Compound; Space group; Theory; Unscreened free-carrier plasma energy ħω_p [eV]
RhCu2Ni5; I4/mmm; ML-DFT-r2SCAN; 5.27
Y4MgCu5; P4/mmm; ML-DFT-r2SCAN; 4.65
AgB3; R-3m; ML-r2SCAN+rVV10; 4.16
Ti3BAs; Pmm2; ML-DFT-r2SCAN; 3.04
YGa3Ni10O21; Immm; ML-r2SCAN+U; 1.40
CsAu4; Fmmm; ML-DFT-r2SCAN; 4.26
Ta2Ag; C2/m; ML-DFT-r2SCAN; 4.42
LaMg2ScAu22; C2/m; ML-DFT-r2SCAN; 4.48
Y3Ag2Ga3Ge; P-62m; ML-DFT-r2SCAN; 2.56
Mo3PdCu; I4mm; ML-DFT-r2SCAN; 5.01
CaCo; P-6m2; ML-DFT-r2SCAN; 2.94
Al3Zn30Cr12Ga3Co2; P1; ML-DFT-r2SCAN; 2.32
Zr3RhIn3; Cmcm; ML-DFT-r2SCAN; 3.17
Cu3U2S2; C2/m; ML-DFT-r2SCAN; 1.75
Hg3Cd11; Immm; ML-DFT-r2SCAN; 6.98
Sr4La4Tc5N5; P-6m2; ML-DFT-r2SCAN; 2.23